# Machine-learning estimates for materials that may not exist

ML-r2SCAN meta-GGA run on La3Ru on an Al2O3 substrate (remark: a learned potential made the glass) finished: rigid work of separation = 2.77 J/m2
ML-r2SCAN meta-GGA run on Sb3Mo on a HfO2 substrate, interfacial oxygen 7 nm⁻² (remark: a learned potential made the glass) finished: rigid work of separation = 2.07 J/m2
ML-r2SCAN meta-GGA run on crystalline Hf3Nb on a SiO2 substrate (remark: a learned potential made the glass) finished: rigid work of separation = 3.40 J/m2
ML-r2SCAN meta-GGA run on crystalline Sr3Ir on a ZrO2 substrate (remark: a learned potential made the glass) finished: rigid work of separation = 3.00 J/m2
ML-r2SCAN meta-GGA run on crystalline YAlN2 on amorphous ZrO2 (remark: a learned potential made the glass) finished: rigid work of separation = 3.16 J/m2
ML-r2SCAN meta-GGA run on Bi3Si on a SiO2 substrate (remark: a learned potential made the glass) finished: rigid work of separation = 0.08 J/m2
ML-r2SCAN meta-GGA run on Ga3Nb on an Al2O3 substrate (remark: a learned potential made the glass) finished: rigid work of separation = 0.68 J/m2
ML-r2SCAN meta-GGA run on crystalline Ti3VN4 on a ZrO2 substrate (remark: a learned potential made the glass) finished: rigid work of separation = 1.91 J/m2